compound  symmetry  method  result
MnCd2GeSe4  P3m1  ML-r2SCAN  phonon free energy at 200 K -11.4 meV/atom
CaRu2In2C  P4/mmm  ML-r2SCAN  hydrostatic bulk modulus 125 GPa
Ca4SnPN2  P-6m2  ML-r2SCAN  modulus of elasticity in tension 92 GPa
scandium trialuminide (111) on top of scheelite-structured barium tungstate (001)  -  ML-r2SCAN+rVV10  film–substrate separation 1.81 angstrom